Estimated by a model fitted to DFT

- arsenic telluride (001)/monoclinic zirconia(110) stack: ML-r2SCAN+rVV10 separation work 0.6 J/m^2
- I4/mmm Mn2Au(110) on P-6m2 NbN(10-11): ML-r2SCAN+rVV10 separation work 3 J/m^2
- titanium nitride (100)/protactinium nitride (111) stack: ML-r2SCAN+rVV10 separation work 2.8 J/m^2
- Co2MnSn(111)/CuAu3(110) stack: ML-r2SCAN+rVV10 separation work 3.2 J/m^2
- sodium(110) coating on Ta-terminated 211 MAX-structured Ta2AlC(0001): ML-r2SCAN+rVV10 (remark: this method has passed no lab check, and failed one on pairs that react) ideal work of separation (W_sep) 1.5 J/m^2
- Fm-3m Pd(111) on Pm-3m ScPt3(111): ML-r2SCAN+rVV10 separation work 4.2 J/m^2
- YCuO2(10-10)/tetragonal zirconia(001) stack: ML-r2SCAN+rVV10 separation work 1.8 J/m^2
- rhenium(0001)/bcc tungsten(100) stack: ML-r2SCAN+rVV10 separation work 5.8 J/m^2
- lithium(110) coating on zircon-structured scandium phosphate (100): ML-r2SCAN+rVV10 (remark: this method failed a lab check: a work of adhesion's change between two substrates) ideal work of separation (W_sep) 1.1 J/m^2
- chrome carbide (001)/yttrium oxyfluoride (0001) stack: ML-r2SCAN+rVV10 (remark: this method failed a lab check: work of separation) separation work 0.7 J/m^2
- Sb(0001) on Al-ended LiAlO2(101) (γ-LiAlO2 structure): ML-r2SCAN+rVV10 (remark: this method failed a lab check: a work of adhesion's change between two substrates) ideal work of separation (W_sep) 0.4 J/m^2
- P6/mmm NbAu2(10-11) on I4/mcm Mo5Si3(100): ML-r2SCAN+rVV10 separation work 3.7 J/m^2